# Surrogate-model predictions for materials that may not exist (not first-principles results)

[ML-r²SCAN+rVV10] 1L PdS2 in contact with Sb(0001): ideal work of separation (unrelaxed) = 0.30 J m⁻²
[ML-r²SCAN+rVV10] 1L HfS2 in contact with AuIn2(111): ideal work of separation (unrelaxed) = 0.50 J m⁻²
[ML-r²SCAN+rVV10] 1L ZrS2 in contact with Cr(110): ideal work of separation (unrelaxed) = 2.90 J m⁻²
[ML-r²SCAN+rVV10] 1L WSe2 in contact with Cu(110): ideal work of separation (unrelaxed) = 0.89 J m⁻²
[ML-r²SCAN+rVV10] 1L phosphorene in contact with Ru(10-10): ideal work of separation (unrelaxed) = 5.21 J m⁻²
[ML-r²SCAN+rVV10] 1L phosphorene in contact with Cu(110): ideal work of separation (unrelaxed) = 1.67 J m⁻²
[ML-r²SCAN+rVV10] monolayer WS2 on NbC(100): ideal work of separation (unrelaxed) = 0.61 J m⁻²
[ML-r²SCAN+rVV10] 1L MoSe2 in contact with TiSe2: ideal work of separation (unrelaxed) = 0.28 J m⁻²
[ML-r²SCAN+rVV10] 1L SnS in contact with Mo(110): ideal work of separation (unrelaxed) = 3.93 J m⁻²
[ML-r²SCAN+rVV10] monolayer ZrS3 on TiN(110): ideal work of separation (unrelaxed) = 2.94 J m⁻²
[ML-r²SCAN+rVV10] 1L WS2 in contact with Bi(0001): ideal work of separation (unrelaxed) = 0.28 J m⁻²
[ML-r²SCAN+rVV10] 1L WSSe (Se side down) in contact with RhTe2: ideal work of separation (unrelaxed) = 0.31 J m⁻²